Surrogate-model predictions

| Compound | Space group | Case | Method | Remark | Result |
|---|---|---|---|---|---|
| alpha-Al2O3 | R-3c, no. 167 | substitutional Li on the Al site neighboring substitutional Se on the O site | ML-predicted HSE06 | - | binding energy of the complex for Li_Al (q = +1) + Se_O (q = +2) → (Li_Al-Se_O) (q = +3) (energy released on pairing) 4.14 eV |
| 4H-SiC | P63mc, no. 186 | substitutional Se on the C site neighboring substitutional vanadium on the Si site | ML-HSE06 | shallow levels aren't counted | E(+2/+3) - E_VBM 0.2 eV |
| hafnon (HfSiO4) | - | substitutional Sc on the Si site neighboring a H interstitial defect | ML-estimated HSE06 | - | binding energy of the complex for Sc_Si (q = 0) + H_i (q = +1) → (Sc_Si-H_i) (q = +1) (energy released on pairing) 0.55 eV |
| bixbyite In2O3 | - | substitutional Te on the O site neighboring an In-site vacancy | ML-HSE06 | - | binding energy of the complex for neutral defects (energy released on pairing) 4.06 eV |
| tetragonal ZrO2 | - | vacancy-assisted diffusion of substitutional C on O sites, neutral | ML-estimated r2SCAN | - | migration barrier 1.48 eV |
| diamond-cubic Ge | - | substitutional As neighboring substitutional Te | surrogate HSE06 | - | binding energy of the complex for As_Ge (q = +1) + Te_Ge (q = +2) + 2 e⁻ → (As_Ge-Te_Ge) (q = +1) (energy released on pairing) 0.29 eV |
| diamond (C) | - | Co interstitial defect neighboring a H interstitial defect | estimated HSE06 | shallow levels aren't counted | E(+1/+2) - E_VBM 0.02 eV |
| hexagonal La2O3 | P-3m1 | Lu on La's site next to Si on La's site | ML-HSE06 | shallow levels aren't counted | E_CBM - E(+1/+2) 4.74 eV |
| zincblende GaP | - | substitutional O on the P site neighboring a C interstitial defect | estimated HSE06 | shallow levels aren't counted | E(-1/0) - E_VBM 1.09 eV |
| fluorite CaF2 | - | substitutional La on the Ca site neighboring a C interstitial defect | ML-estimated HSE06 | shallow levels aren't counted | E(-1/0) - E_VBM 9.01 eV |
| bixbyite Sc2O3 | - | substitutional In on the Sc site neighboring substitutional N on the O site | ML-estimated HSE06 | - | binding energy of the complex for In_Sc (q = 0) + N_O (q = 0) → (In_Sc-N_O) (q = 0) (energy released on pairing) 0.2 eV |
| rutile GeO2 | P42/mnm, no. 136 | substitutional C on the O site neighboring substitutional Sc on the Ge site | estimated HSE06 | - | binding energy of the complex for C_O (q = -2) + Sc_Ge (q = -1) → (C_O-Sc_Ge) (q = -3) (energy released on pairing) -1.31 eV |
| cubic ZnS | - | substitutional Ga on the Zn site neighboring substitutional In on the Zn site | estimated HSE06 | shallow levels aren't counted | E(0/+2) - E_VBM 2.65 eV |
| HfZrO4 | Pc, no. 7 | substitutional As on the Hf site neighboring substitutional F on the O site, ordered mixed crystal | surrogate HSE06 | - | binding energy of the complex for neutral defects (energy released on pairing) 2.65 eV |
| anatase TiO2 | I41/amd, no. 141 | substitutional Ag on the Ti site neighboring an O-site vacancy | ML-predicted HSE06 | - | binding energy of the complex for Ag_Ti (q = -3) + V_O (q = +2) → (Ag_Ti-V_O) (q = -1) (energy released on pairing) 1.15 eV |
| wurtzite AlN | P63mc | Be on Al's site next to W on Al's site | ML-predicted HSE06 | - | binding energy of the complex for Be_Al (q = -1) + W_Al (q = +1) → (Be_Al-W_Al) (q = 0) (energy released on pairing) 0.63 eV |
| zincblende GaAs | - | substitutional Nb on the Ga site neighboring substitutional Sn on the Ga site | ML-estimated HSE06 | shallow levels aren't counted | E(+1/+2) - E_VBM 0.41 eV |
| garnet Y3Al5O12 | - | diffusion of interstitial Pd, +1 charge state | ML-estimated r2SCAN | - | migration barrier 0.64 eV |
| GaSb-I | - | substitutional Zr on the Ga site neighboring a vanadium interstitial defect | ML-HSE06 | - | binding energy of the complex for EF at midgap (energy released on pairing) 0.01 eV |
| Si | Fd-3m | Ga migration by the interstitial mechanism, diamond-cubic, charge -1 | ML-predicted r2SCAN | - | migration barrier 0.83 eV |
| hcp Co | - | vacancy-assisted diffusion of substitutional vanadium on Co sites | ML-r2SCAN | - | migration barrier 0.78 eV |
| monoclinic HfO2 | P21/c | Nb on Hf's site next to interstitial Cr | ML-HSE06 | - | binding energy of the complex for Nb_Hf (q = -1) + Cr_i (q = -1) → (Nb_Hf-Cr_i) (q = -2) (energy released on pairing) 0.26 eV |
| CuAu-type InGaAs2 | - | substitutional Fe on the Ga site neighboring a Ga-site vacancy, ordered mixed crystal | ML-HSE06 | shallow levels aren't counted | E(-1/0) - E_VBM 0.08 eV |
| B4 ZnO | - | substitutional Cu on the Zn site neighboring substitutional Si on the O site | ML-estimated HSE06 | shallow levels aren't counted | E(+1/+2) - E_VBM 0.99 eV |